Within ML-r2SCAN, against HSE06's band edges, Cu on Sm's site in LaSmO3 (R3c) (remark: 4f levels left out) is found to have a deepest defect energy level (above the VBM or below the CBM, whichever is closer) of 2.2 eV.

N substituting for O (N_O) in rhombohedral CuScO2 (No. 166) was studied in ML-r2SCAN, against HSE06's band edges, where its deepest defect energy level (above the VBM or below the CBM, whichever is closer) equals 0.7 eV.

An Au interstitial (Au_i) in hexagonal SiC (No. 186) was studied in ML-r2SCAN, against HSE06's band edges, where its deepest defect energy level (above the VBM or below the CBM, whichever is closer) equals 0.9 eV.

A H interstitial (H_i) in hexagonal MoSeS (No. 186) was studied in ML-r2SCAN+rVV10, against HSE06's band edges, where its deepest defect energy level (above the VBM or below the CBM, whichever is closer) equals 0.42 eV.

N on O's site in SrCa2IrO6 (P21/c) was studied in ML-r2SCAN, against HSE06's band edges, where its deepest defect energy level (above the VBM or below the CBM, whichever is closer) equals 0.9 eV.

Within ML-r2SCAN, against HSE06's band edges, a Ni interstitial (Ni_i) in hexagonal CdSe (No. 186) is found to have a deepest defect energy level (above the VBM or below the CBM, whichever is closer) of 0.44 eV.

A Lu vacancy (V_Lu) in rhombohedral LuFe3CoAs12 (No. 148) was studied in ML-r2SCAN+rVV10, against HSE06's band edges, where its deepest defect energy level (above the VBM or below the CBM, whichever is closer) equals 0.22 eV.

A H interstitial (H_i) in tetragonal Rb2HgO2 (No. 139) was studied in ML-r2SCAN, against HSE06's band edges, where its deepest defect energy level (above the VBM or below the CBM, whichever is closer) equals 1.2 eV.